Estimates, from a fitted model

ML-estimated polycrystalline bulk modulus [GPa]
Zr3C2: 170
Fe2Sr: 60
V2Sr2S2O11: 69
CeTeIn5: 52
platinum hydride (PtH): 210
NbAgS3: 90
Co2.7Mg0.3O4: 220
ClTeF3: 15
Mn3Ge2S8 (C2/m, #12): 45
TmAs2Br2: 27
Ir2Al2O7: 260
LiMgF3: 90
Ho3HgI11: 14
Na3CoF6: 47
Lu0.8Yb0.2VO3: 190
LaMn0.93Sb1.8Bi0.2: 55